According to ML-r2SCAN with HSE06's shift, amorphous Al48B40P12 oxide (remark: a learned potential made the glass; this method failed a lab check) has a predicted Tauc gap of 6.92 eV.
At the ML-r2SCAN with HSE06's shift level, amorphous Ga36Sb11S53 (remark: a learned potential made the glass; this method failed a lab check) shows a predicted Tauc gap of 1.66 eV.
According to ML-r2SCAN with HSE06's shift, 89.1SiO2·3.6La2O3·7.3HfO2 glass (remark: a learned potential made the glass; this method failed a lab check) has a predicted Tauc gap of 6.58 eV.
According to ML-r2SCAN with HSE06's shift, 60Al2O3·33.6ZrO2·6.4GeO2 glass (remark: a learned potential made the glass; this method failed a lab check) has a predicted Tauc gap of 5.53 eV.
At the ML-r2SCAN with HSE06's shift level, 57TiO2·43HfO2 glass (remark: a learned potential made the glass; this method failed a lab check) shows a predicted Tauc gap of 4.15 eV.
According to ML-r2SCAN with HSE06's shift, 30.1Ta2O5·37.4HfO2·17.9Al2O3·14.6Y2O3 glass (remark: a learned potential made the glass; this method failed a lab check) has a predicted Tauc gap of 4.97 eV.
According to ML-r2SCAN with HSE06's shift, 28.2Ta2O5·35.9WO3·19.2GeO2·16.7TiO2 glass (remark: a learned potential made the glass; this method failed a lab check) has a predicted Tauc gap of 4.22 eV.
At the ML-r2SCAN with HSE06's shift level, In22Ge17Te33Se28 glass (remark: a learned potential made the glass; this method failed a lab check) shows a predicted Tauc gap of 0.83 eV.
According to ML-r2SCAN with HSE06's shift, a-Si<sub>27.7</sub>Ti<sub>5.2</sub>Ba<sub>1.7</sub>O<sub>61.5</sub>N<sub>3.9</sub> (remark: a learned potential made the glass; this method failed a lab check) has a predicted Tauc gap of 4.45 eV.
At the ML-r2SCAN with HSE06's shift level, Zr0.55Y0.45O1.06N0.476 glass (remark: a learned potential made the glass; this method failed a lab check) shows a predicted Tauc gap of 3.42 eV.
At the ML-r2SCAN with HSE06's shift level, 82.4SiO2·9.9Al2O3·7.7ZrO2 glass (remark: a learned potential made the glass; this method failed a lab check) shows a predicted Tauc gap of 5.98 eV.
At the ML-r2SCAN with HSE06's shift level, Al0.44Zr0.4Hf0.16O0.712N0.712 glass (remark: a learned potential made the glass; this method failed a lab check) shows a predicted Tauc gap of 3.41 eV.
According to ML-r2SCAN with HSE06's shift, amorphous Si73Co16Nb11 oxide (remark: a learned potential made the glass; this method failed a lab check) has a predicted Tauc gap of 4.83 eV.
At the ML-r2SCAN with HSE06's shift level, Hf37Te48S15 glass (remark: a learned potential made the glass; this method failed a lab check) shows a predicted Tauc gap of 1.70 eV.
At the ML-r2SCAN with HSE06's shift level, 83Ta2O5·17Sc2O3 glass (remark: a learned potential made the glass; this method failed a lab check) shows a predicted Tauc gap of 4.72 eV.
According to ML-r2SCAN with HSE06's shift, amorphous C48B43Ca9 oxide (remark: a learned potential made the glass; this method failed a lab check) has a predicted Tauc gap of 6.55 eV.